Formula; Symmetry; System; Functional; Remark; Ionization energy [eV]
Mg2O3; R-3c; (10-14) surface; ML-r²SCAN+U; -; 5.78
Cd2TeI3(100) surface; P21/c; -; ML-r²SCAN+rVV10; -; 6.07
BiAg2S2; Pnma; (210) surface; ML-r²SCAN+rVV10; -; 5.05
CrLiS2(01-12) surface; R-3m; -; ML-DFT-r2SCAN; -; 5.63
Sr2PbWO6; P21/c; (010) surface; ML-DFT-r2SCAN; -; 5.61
TlSe2H(010) surface; P21/c; -; ML-r²SCAN+rVV10; -; 4.95
Sr3TlPd2Al2O10; P21; (20-1) surface; ML-DFT-r2SCAN; -; 4.51
chalcopyrite ZnSiSb2(101) surface; -; -; ML-DFT-r2SCAN; -; 4.57
TiZr2O6(0001) surface; P-31m; -; ML-r²SCAN+U; -; 8.29
La3NS3(100) surface; Pnma; -; ML-DFT-r2SCAN; -; 4.97
MoZnSi2N4H2(120) surface; Pc; -; ML-DFT-r2SCAN; -; 4.22
Co2YO5B(201) surface; Pbam; -; ML-DFT-r2SCAN; -; 4.13
GaNd3Se6(110) surface; Cmc21; -; ML-DFT-r2SCAN; 4f levels left out; 5.24
In2Ca2O5(001) surface; Cc; -; ML-r²SCAN+rVV10; -; 5.42
Au5Cs6I(001) surface; C2/m; -; ML-r²SCAN+rVV10; -; 4.27
HfBe2O4(113) surface; C222; -; ML-r²SCAN+rVV10; -; 6.89